Surrogate-model predictions

VB (111)–Ni (001) interface
functional: ML-r2SCAN+rVV10
remark: this method has passed no lab check, and failed one on pairs that react
work of interfacial separation per unit area: 4.86 J/m2

Ca (100) (Fm-3m) grown on RuB$_2$ (110) (Pmmn)
functional: ML-r2SCAN+rVV10
interface separation energy: 2.42 J/m2

Zr$_9$S$_2$ (001) (I4$_1$/amd) grown on CaSe (100) (Fm-3m)
functional: ML-r2SCAN+rVV10
remark: this method failed a lab check: work of separation
interface separation energy: 1.07 J/m2

La (0001) (P6$_3$/mmc) grown on PdTe$_2$ (0001) (P-3m1)
functional: ML-r2SCAN+rVV10
interface separation energy: 2.42 J/m2

SrAg$_5$ (0001) (P6/mmm) grown on NbTe$_4$ (100) (P4/mcc)
functional: ML-r2SCAN+rVV10
interface separation energy: 1.23 J/m2

Si$_2$N$_2$O (100) (Cmc2$_1$) grown on AlPO$_4$ (10-10) (P3$_1$21)
functional: ML-r2SCAN+rVV10
interface separation energy: 2.38 J/m2

HfSiS (001) (P4/nmm) grown on MgS (100) (Fm-3m)
functional: ML-r2SCAN+rVV10
remark: this method failed a lab check: work of separation
interface separation energy: 1.1 J/m2

ZrO$_2$ (101) (P4$_2$/nmc) grown on YPO$_4$ (100) (I4$_1$/amd)
functional: ML-r2SCAN+rVV10
interface separation energy: 1.54 J/m2